* La0.7Ba0.3O1.16N0.13 on GaN: ML-r²SCAN with hybrid band edges (remark: a learned potential made the glass; this method failed a lab check) conduction band offset (La0.7Ba0.3O1.16N0.13 relative to GaN) 0.81 eV
* Ti0.9Sc0.1O1.95 on single-layer MoTe2: ML-r²SCAN with hybrid band edges (remark: a learned potential made the glass; this method failed a lab check) conduction band offset (Ti0.9Sc0.1O1.95 relative to MoTe2) -0.04 eV
* HfSiO4 on InSb: ML-r²SCAN with hybrid band edges (remark: a learned potential made the glass; this method failed a lab check) conduction band offset (HfSiO4 relative to InSb) 4.04 eV
* Al2O3 on Si: ML-r²SCAN with hybrid band edges, after melting in r²SCAN (remark: this method failed a lab check) conduction band offset (Al2O3 relative to Si) 1.56 eV
* La0.8Lu0.2O1.09N0.27 on GaN: ML-r²SCAN with hybrid band edges (remark: a learned potential made the glass; this method failed a lab check) conduction band offset (La0.8Lu0.2O1.09N0.27 relative to GaN) 0.89 eV
* TbO1.09N0.27 on single-layer WSe2: ML-r²SCAN with hybrid band edges (remark: a learned potential made the glass; this method failed a lab check; 4f levels left out) conduction band offset (Tb1O1.09N0.27 relative to WSe2) 2.29 eV
* Hf0.7Sn0.3O1.71N0.19 on Ga2AsP: ML-r²SCAN with hybrid band edges (remark: a learned potential made the glass; this method failed a lab check) conduction band offset (Hf0.7Sn0.3O1.71N0.19 relative to Ga2AsP) 0.45 eV
* Sc0.8Nd0.2O0.91N0.39 on single-layer WSe2: ML-r²SCAN with hybrid band edges (remark: a learned potential made the glass; this method failed a lab check; 4f levels left out) conduction band offset (Sc0.8Nd0.2O0.91N0.39 relative to WSe2) 2.10 eV
* amorphous Sc0.7Mg0.3O1.35 on AlGaAs2: ML-r²SCAN with hybrid band edges (remark: a learned potential made the glass; this method failed a lab check) conduction band offset (Sc0.7Mg0.3O1.35 relative to AlGaAs2) 1.35 eV
* Sc0.8Si0.2O1.6 on 4H-SiC: ML-r²SCAN with hybrid band edges (remark: a learned potential made the glass; this method failed a lab check) conduction band offset (Sc0.8Si0.2O1.6 relative to 4H-SiC) 1.13 eV
* Sm0.9Ga0.1O1.5 on GaN: ML-r²SCAN with hybrid band edges (remark: a learned potential made the glass; this method failed a lab check; 4f levels left out) conduction band offset (Sm0.9Ga0.1O1.5 relative to GaN) 1.21 eV
* Ta2Zr2O9 on InGaAs2: ML-r²SCAN with hybrid band edges (remark: a learned potential made the glass; this method failed a lab check) conduction band offset (Ta2Zr2O9 relative to InGaAs2) 2.21 eV
* Zr0.9Al0.1O1.95 on InGaAs2: ML-r²SCAN with hybrid band edges (remark: a learned potential made the glass; this method failed a lab check) conduction band offset (Zr0.9Al0.1O1.95 relative to InGaAs2) 2.41 eV
* Ga0.8Zr0.2O1.6 on 4H-SiC: ML-r²SCAN with hybrid band edges (remark: a learned potential made the glass; this method failed a lab check) conduction band offset (Ga0.8Zr0.2O1.6 relative to 4H-SiC) -0.51 eV
* amorphous Tb2O3 on Ge7Sn: ML-r²SCAN with hybrid band edges (remark: a learned potential made the glass; this method failed a lab check; 4f levels left out) conduction band offset (Tb2O3 relative to Ge7Sn) 2.77 eV
* Si0.6Al0.4O1.8 on 4H-SiC: ML-r²SCAN with hybrid band edges (remark: a learned potential made the glass; this method failed a lab check) conduction band offset (Si0.6Al0.4O1.8 relative to 4H-SiC) 2.17 eV
* amorphous Ta1O2.14N0.24 on monolayer WS2: ML-r²SCAN with hybrid band edges (remark: a learned potential made the glass; this method failed a lab check) conduction band offset (Ta1O2.14N0.24 relative to WS2) 0.52 eV
* amorphous Zr0.8Dy0.2O1.9 on monolayer MoSe2: ML-r²SCAN with hybrid band edges (remark: a learned potential made the glass; this method failed a lab check; 4f levels left out) conduction band offset (Zr0.8Dy0.2O1.9 relative to MoSe2) 1.84 eV
* amorphous Tb0.5Sr0.5O1.07N0.12 on GaN: ML-r²SCAN with hybrid band edges (remark: a learned potential made the glass; this method failed a lab check; 4f levels left out) conduction band offset (Tb0.5Sr0.5O1.07N0.12 relative to GaN) 1.00 eV
* GexSi1−xO2 (x = 0.9) on GaP: ML-r²SCAN with hybrid band edges (remark: a learned potential made the glass; this method failed a lab check) conduction band offset (Ge0.9Si0.1O2 relative to GaP) 0.73 eV
* Mg0.8Al0.2O1.1 on single-layer MoTe2: ML-r²SCAN with hybrid band edges (remark: a learned potential made the glass; this method failed a lab check) conduction band offset (Mg0.8Al0.2O1.1 relative to MoTe2) 2.42 eV
* Ga0.8Ta0.2O1.7 on Si: ML-r²SCAN with hybrid band edges (remark: a learned potential made the glass; this method failed a lab check) conduction band offset (Ga0.8Ta0.2O1.7 relative to Si) 0.08 eV
* Mg0.8Ge0.2O1.2 on single-layer MoTe2: ML-r²SCAN with hybrid band edges (remark: a learned potential made the glass; this method failed a lab check) conduction band offset (Mg0.8Ge0.2O1.2 relative to MoTe2) 1.96 eV
* Al0.9Ti0.1O1.55 on single-layer MoSe2: ML-r²SCAN with hybrid band edges (remark: a learned potential made the glass; this method failed a lab check) conduction band offset (Al0.9Ti0.1O1.55 relative to MoSe2) 1.43 eV